Surrogate-model predictions

β-Ga₂O₃ (No. 12), substitutional iron impurity at the gallium site next to a substitutional lutetium impurity at the gallium site (Fe(Ga)–Lu(Ga)) | ML-predicted HSE06 | E_bind for neutral pair from neutral constituents (isolated defects minus complex) 0.05 eV
diamond cubic Si, carbon interstitial next to the iron interstitial (Cᵢ–Feᵢ) | ML-HSE06 | E_bind for Cᵢ¹⁻ + Feᵢ⁰ ⇌ (Cᵢ–Feᵢ)¹⁻ (isolated defects minus complex) 1.47 eV
α-Al₂O₃ (No. 167), substitutional magnesium impurity at the aluminum site next to a substitutional tin impurity at the aluminum site (Mg(Al)–Sn(Al)) | ML-estimated HSE06 (remark: shallow levels aren't counted) | charge-state transition level (0/2-) referenced to the VBM 6.26 eV
cubic CaF₂, substitutional lithium impurity at the calcium site next to a substitutional oxygen impurity at the fluorine site (Li(Ca)–O(F)) | ML-predicted HSE06 (remark: shallow levels aren't counted) | acceptor ionization energy (0/1-) 3 eV
zinc-blende GaSb (No. 216), substitutional cadmium impurity at the gallium site next to the lithium interstitial (Cd(Ga)–Liᵢ) | ML-estimated HSE06 | E_bind for Fermi energy at the conduction band edge (isolated defects minus complex) 0.35 eV
hexagonal BN, substitutional scandium impurity at the boron site next to the vanadium interstitial | ML-predicted HSE06 (remark: shallow levels aren't counted) | charge-state transition level (2+/1+) referenced to the VBM 1.94 eV
wurtzite ZnO (No. 186), substitutional sodium impurity at the zinc site next to a substitutional tantalum impurity at the zinc site (Na(Zn)–Ta(Zn)) | ML-predicted HSE06 | E_bind for neutral pair from neutral constituents (isolated defects minus complex) 3.24 eV
zinc-blende BAs (No. 216), Mnᵢ migration, 1- charge state | ML-r²SCAN | migration barrier 1.77 eV
Si₂N₂O (No. 36), substitutional lanthanum impurity at the silicon site next to a nitrogen antisite on the oxygen site (La(Si)–N(O)) | ML-HSE06 | E_bind for La(Si)¹⁻ + N(O)¹⁻ ⇌ (La(Si)–N(O))²⁻ (isolated defects minus complex) -1.24 eV
zinc-blende GaAs (No. 216), Biᵢ migration, 1+ charge state | ML-estimated r²SCAN | migration barrier 1.1 eV
Si3N4 (P63/m), Ge migration by the interstitial mechanism, β-phase, charge -2 | surrogate HSE06 | migration barrier 0.37 eV
cuprite Cu₂O (No. 224), Agᵢ migration, 1+ charge state | ML-predicted r²SCAN | migration barrier 0.27 eV
4H-SiC, substitutional aluminum impurity at the carbon site next to the sodium interstitial (Al(C)–Naᵢ) | ML-HSE06 | E_bind for Al(C)⁰ + Naᵢ¹⁺ ⇌ (Al(C)–Naᵢ)¹⁺ (isolated defects minus complex) 0.5 eV
wurtzite GaN (P63mc), F on N's site next to interstitial N | ML-estimated HSE06 | E_bind for neutral pair from neutral constituents (isolated defects minus complex) 2.71 eV
HfZrO4 (Pc), Si on Zr's site next to interstitial O, an ordered alloy | ML-HSE06 | E_bind for Si(Zr)¹⁺ + Oᵢ⁰ ⇌ (Si(Zr)–Oᵢ)¹⁺ (isolated defects minus complex) 1 eV
cubic Y2O3 (Ia-3), Si on Y's site next to W on Y's site | estimated HSE06 | E_bind for Si(Y)¹⁺ + W(Y)²⁺ ⇌ (Si(Y)–W(Y))³⁺ (isolated defects minus complex) 0.53 eV